rhombohedral Rb9CoSi6O18 in R-3 was studied in ML-r2SCAN+rVV10, where its B0 equals 49.7 GPa.
Within ML-r2SCAN+D3, glassy Ge35Si15Sb9Te23Se18 (remark: a learned potential made the glass) is found to have a form. energy of 0.01 eV per atom.
Within ML-r2SCAN+U, a neutral Ta-site vacancy (VTa) in monoclinic Sr2Ca4Ta9O24 in C2/m (at the Ta-rich extreme) is found to have a formation energy of 0.50 eV.
Within ML-r2SCAN+rVV10, P63/mmc Na3As(0001) on P63/mmc Hf2S(0001) (remark: this method failed a lab check) is found to have a work of separation W_sep of 1.48 J/m2.